Q: What does ML-r2SCAN+rVV10 give for a-Te40Ge31S29 (remark: a learned potential made the glass)?
A: The formation energy is -0.09 eV/atom.

Task: estimate the ML-r2SCAN+rVV10 result for AgMg (110) on a PtCoO2 (01−12) substrate (remark: this method failed a lab check).
Answer: work of separation 2.34 J/m²

Q: What does ML-r²SCAN give for LiReO4 (I41/a)?
A: The mean linear thermal expansion at 300 K is 23.9 ppm/K.

Task: estimate the ML-r2SCAN+rVV10 result for a-TiO2-Ta2O5-PbO-GeO2 (18.2 mol% PbO, 13.6 mol% Ta2O5 and 4.5 mol% GeO2, balance TiO2) (remark: a learned potential made the glass).
Answer: Young's modulus 86 GPa

Q: What does ML-r²SCAN give for BaSrPd4Pb4S14 (P2)?
A: The shear modulus is 19.6 GPa.

Task: estimate the ML-r²SCAN result for a neutral Tl vacancy in TlHgAsS3 (Cmce) (Tl-rich).
Answer: formation energy 1.97 eV

Q: What does ML-DD-RSH-CAM give for Fe on Pt's site in MgHgPtO4 (Imma) (remark: further charges may be stable)?
A: The transition level above valence band (+1/0) is 0.41 eV.

Q: What does ML-r²SCAN give for Tb2TaVB6 (I4/mmm)?
A: The bulk modulus is 189 GPa.